Estimated by a model fitted to DFT

Calculations on the L12 Ni₃Si(110)/tetragonal NbTe₄(100) interface with ML-estimated r²SCAN+rVV10 yield a work of separation (WoS) of 2.04 J/m2.
Calculations on the β-Co(111)/trigonal MgAl₂C₂(101̄1) interface with ML-estimated r²SCAN+rVV10 (remark: this method failed a lab check: work of separation) yield a work of separation (WoS) of 1.64 J/m2.
With ML-estimated r²SCAN+rVV10, we obtain for the body-centered cubic Ta(110)/tetragonal Th₂N₂Te(103) interface (remark: this method failed a lab check: work of separation) a work of separation (WoS) of 2.21 J/m2.
Calculations on the cubic Co₂MnGa(100)/hexagonal WN(101̄0) interface with ML-estimated r²SCAN+rVV10 yield a work of separation (WoS) of 3.84 J/m2.
With ML-estimated r²SCAN+rVV10, we obtain for P-3m1 Sb2Te(0001) on Pnma BaCu2Se2(101) (remark: this method failed a lab check: work of separation) a work of separation (WoS) of 0.45 J/m2.
Calculations on the rhombohedral RbLuS₂(0001)/tetragonal LaOF(001) interface with ML-estimated r²SCAN+rVV10 yield a work of separation (WoS) of 0.23 J/m2.
Calculations on the hexagonal Pt₂Si₃(101̄0)/3C-Ag(100) interface with ML-estimated r²SCAN+rVV10 yield a work of separation (WoS) of 1.96 J/m2.
With ML-estimated r²SCAN+rVV10, we obtain for the tetragonal ZnGa₂Te₄(100)/tetragonal MgSiAs₂(101) interface a work of separation (WoS) of 0.54 J/m2.
Calculations on the monoclinic ScNbO₄(010)/orthorhombic CaSO₄(010) interface with ML-estimated r²SCAN+rVV10 yield a work of separation (WoS) of 0.8 J/m2.
With ML-estimated r²SCAN+rVV10, we obtain for the MgCu2-type HfMo₂(110)/cubic PbTe(110) interface (remark: this method failed a lab check: work of separation) a work of separation (WoS) of 2.13 J/m2.
Calculations on Cmcm Nb2B3(010) on P2/c ScTaO4(010) with ML-estimated r²SCAN+rVV10 (remark: this method failed a lab check: work of separation) yield a work of separation (WoS) of 1.85 J/m2.
With ML-estimated r²SCAN+rVV10, we obtain for the tetragonal RbN₃(112)/orthorhombic PdSe₂(001) interface a work of separation (WoS) of 0.31 J/m2.
With ML-estimated r²SCAN+rVV10, we obtain for C40-structured NbSi₂(112̄1) with a TiN(001) overlayer (remark: this method has passed no lab check, and failed one on pairs that react) an interfacial cleavage energy of 2.28 J/m2.
With ML-estimated r²SCAN+rVV10, we obtain for the orthorhombic AuSn₄(010)/tetragonal Mn₂Au(001) interface a work of separation (WoS) of 2.53 J/m2.
With ML-estimated r²SCAN+rVV10, we obtain for the body-centered cubic Ta(110)/cubic ZnGa₂O₄(110) interface (remark: this method failed a lab check: work of separation) a work of separation (WoS) of 3.18 J/m2.
Calculations on P21/m TaSe3(10-2) on P6/mmm ThNi2(0001) with ML-estimated r²SCAN+rVV10 yield a work of separation (WoS) of 2.08 J/m2.
Calculations on P63/mmc PtSn(10-10) on Fd-3m MgRh2O4(111) with ML-estimated r²SCAN+rVV10 (remark: this method failed a lab check: work of separation) yield a work of separation (WoS) of 2.45 J/m2.
Calculations on the cubic CdS(110)/monoclinic As₂Te₃(001) interface with ML-estimated r²SCAN+rVV10 yield a work of separation (WoS) of 0.29 J/m2.
Calculations on the trigonal PtSe₂(0001)/cubic SiC₂N₄(110) interface with ML-estimated r²SCAN+rVV10 (remark: this method failed a lab check: work of separation) yield a work of separation (WoS) of 0.15 J/m2.
With ML-estimated r²SCAN+rVV10, we obtain for Fm-3m Li2O(111) on R-3c LaAlO3(0001) a work of separation (WoS) of 0.89 J/m2.
Calculations on the tetragonal YB₄(001)/orthorhombic IrSi(011) interface with ML-estimated r²SCAN+rVV10 yield a work of separation (WoS) of 3.05 J/m2.
With ML-estimated r²SCAN+rVV10, we obtain for the monoclinic TaSe₃(001)/monoclinic Cu₂GeSe₃(010) interface (remark: this method failed a lab check: work of separation) a work of separation (WoS) of 0.33 J/m2.
Calculations on caesium chloride-structured RuSi(110) with a Co(0001) overlayer with ML-estimated r²SCAN+rVV10 (remark: this method has passed no lab check, and failed one on pairs that react) yield an interfacial cleavage energy of 3.82 J/m2.
With ML-estimated r²SCAN+rVV10, we obtain for the orthorhombic PtGe₂(101)/cubic RuTe₂(110) interface (remark: this method failed a lab check: work of separation) a work of separation (WoS) of 1.43 J/m2.
With ML-estimated r²SCAN+rVV10, we obtain for the pyrite-type PdAs₂(100)/orthorhombic Cu₂GeTe₃(010) interface a work of separation (WoS) of 0.76 J/m2.
With ML-estimated r²SCAN+rVV10, we obtain for Fm-3m Na2Te(111) on R-3m Ca2AsI(0001) a work of separation (WoS) of 0.16 J/m2.
With ML-estimated r²SCAN+rVV10, we obtain for Co2Si-structured Ni₂Si(101) with an Au(001) overlayer (remark: this method has passed no lab check, and failed one on pairs that react) an interfacial cleavage energy of 2.96 J/m2.
With ML-estimated r²SCAN+rVV10, we obtain for the cubic HfB₁₂(111)/cubic CeO₂(111) interface (remark: this method failed a lab check: work of separation) a work of separation (WoS) of 2.26 J/m2.
With ML-estimated r²SCAN+rVV10, we obtain for the tetragonal FePt(001)/orthorhombic FeAl₃Si₂(100) interface a work of separation (WoS) of 4.25 J/m2.
Calculations on the cubic LaS(100)/orthorhombic Nb₂C(201) interface with ML-estimated r²SCAN+rVV10 yield a work of separation (WoS) of 1.89 J/m2.
Calculations on the cubic YSe(100)/tetragonal PbTiO₃(100) interface with ML-estimated r²SCAN+rVV10 (remark: this method failed a lab check: work of separation) yield a work of separation (WoS) of 2.53 J/m2.
Calculations on the hexagonal Cd(101̄0)/orthorhombic perovskite NaMgF₃(001) interface with ML-estimated r²SCAN+rVV10 (remark: this method failed a lab check: work of separation) yield a work of separation (WoS) of 0.34 J/m2.